Rough figures, taken from calculations and perturbed at random

HfO2 [Pca21], F at a site normally held by O and substitutional Sr on the Hf site on neighbouring sites by approximate HSE06 -> neutral complex dissociation energy 4.88 eV